Surrogate-model predictions

wurtzite ZnO, In_{i} migration, q=+3 by ML-r²SCAN -> migration barrier 1.13 eV
rutile TiO2, P_{i} migration, q=+3 by surrogate HSE -> migration barrier 1.41 eV
HfO2 (space group Pca21), Mn on Hf's site next to a vacancy of Hf by ML-estimated HSE -> Eb for neutral pair from neutral constituents (positive = bound) 0.65 eV
4H-SiC, sulfur-iron pair (S_{Si}–Fe_{i}) by estimated HSE -> Eb for S_{Si} (q = +2) + Fe_{i} (q = +1) -> (S_{Si}-Fe_{i}) (q = +3) (positive = bound) -1.06 eV
quartz-type GeO2, hafnium-magnesium pair (Hf_{Ge}–Mg_{Ge}) by ML-predicted HSE -> Eb for neutral pair from neutral constituents (positive = bound) 0.96 eV
GaN (space group P63mc), Te migration by the interstitial mechanism, wurtzite, charge +2 by ML-predicted HSE -> migration barrier 1.34 eV
zinc blende InP (space group F-43m), boron-carbon pair (B_{In}–C_{P}) by surrogate HSE -> Eb for neutral pair from neutral constituents (positive = bound) -0.23 eV
cubic Y2O3, aluminum-iron pair (Al_{Y}–Fe_{i}) by ML-predicted HSE (remark: shallow levels aren't counted) -> (0/+) thermodynamic transition level below the conduction band edge 1.8 eV
corundum (Al2O3), antisite aluminum on the oxygen sublattice neighboring a vanadium interstitial defect by ML-predicted HSE -> Eb for Al_{O} (q = +2) + vanadium_{i} (q = +2) -> (Al_{O}-vanadium_{i}) (q = +4) (positive = bound) 0.26 eV
tetragonal TiSrO3, Cu_{i} migration, q=+3 by surrogate HSE -> migration barrier 1.99 eV
romarchite (SnO), titanium-vacancy pair (Ti_{Sn}–v_{Sn}) by estimated HSE -> Eb for EF at midgap (positive = bound) 0.05 eV
zinc blende SiGe, oxygen-phosphorus pair (O_{Si}–P_{Ge}), an ordered alloy by surrogate HSE -> Eb for EF at the VBM (positive = bound) 0.34 eV
CuAu-I ordered GaInAs2, beryllium-yttrium pair (Be_{Ga}–Y_{Ga}), an ordered alloy by surrogate HSE -> Eb for EF at the VBM (positive = bound) 0.12 eV
diamond cubic Si (space group Fd-3m), Al on Si's site next to interstitial Na by ML-HSE -> Eb for EF at the CBM (positive = bound) 0.57 eV
CaF2 (space group Fm-3m), Ga on Ca's site next to Se on F's site by estimated HSE -> Eb for Ga_{Ca} (q = +1) + Se_{F} (q = -1) -> (Ga_{Ca}-Se_{F}) (q = 0) (positive = bound) 2.13 eV
bixbyite In2O3 (space group Ia-3), Cl on O's site next to Mg on In's site by ML-HSE -> Eb for Cl_{O} (q = +1) + Mg_{In} (q = 0) -> (Cl_{O}-Mg_{In}) (q = +1) (positive = bound) 0.42 eV